Estimates, from a fitted model

Columns: ML-estimated band gap energy [electronvolts]; ML-estimated thermal conductivity [W/(cm K)]; ML-estimated volume per atom [Å³]
C22H32S3.85O0.15, 2.98 0.028 9.44
F-43m Se1.9S0.1AgSb, 0.95 0.0033 24.6
O8 Se3 Zr1, 4.78 0.019 14.64
Tl7.8B0.2O8.1, 1.67 0.014 18.68
I1 O1 Sm1 (#129), 4.34 0.028 24.7
La0.6Sc0.4HoSe3, 1.21 0.009 25.4
As2Se2.82S0.18 (#14), 1.88 0.011 25.7
yttrium sesquiselenide (Y2Se3), 2.22 0.026 27.8
In0.9Y0.1O, 1.90 0.038 16.12
Rb2SnBr0.18Cl5.82, 4.23 0.008 29.0
Cs2 Ge3 Hg1 Se8, 2.17 0.0046 31.2
Ag0.08Co1.06Cu1.99Se4Si0.1Sn0.86, 1.17 0.021 22.5
B2 Ge5 P3, 1.17 0.42 17.29
PdS0.25Se0.75O3, 2.50 0.037 14.86
S2.38Sb2Se0.62, 1.48 0.010 24.9
B6 F2 H8 N2 S9, 3.61 0.022 14.88